Estimated by a model fitted to DFT

At the ML-r2SCAN level, C atom at an interstitial site in the +2 charge state in GeO2 (rutile) shows a migration barrier of 1.54 eV.
At the estimated HSE06 level, substitutional Re on the Y sublattice diffusing with a Y vacancy [+1] in YOF (rhombohedral) shows a long-range migration barrier of 3.55 eV.
According to ML-predicted HSE06, the nearest-neighbour pair of Be at a site normally held by Si and substitutional Te on the Si site in 4H-SiC has a complex binding energy, Be_Si(-2) + Te_Si(0) → Be_Si–Te_Si(-2) of 0.57 eV.
According to ML-estimated HSE06, the Re_Al-Sc_Al complex in wurtzite AlN (remark: shallow levels aren't counted) has a charge transition level (+1/0) below the conduction band minimum of 2.38 eV.